Output of a DFT surrogate for real and hypothetical materials (not simulated directly):

ML-r²SCAN and r²SCAN+rVV10 predicts that orthorhombic ZrSiTe₄ [Cmc2₁] has a birefringence δ of 0.701. ML-HSE06 predicts that monoclinic Ca₄NF₅ [P2/m] has a birefringence δ of 0.075.